Estimated by a model fitted to DFT

Within ML-predicted r2SCAN+rVV10, a hexagonal Zr2N2S (0001)/orthorhombic Ag2GeS3 (100) junction is found to have a work of separation per unit area of 0.55 J m⁻².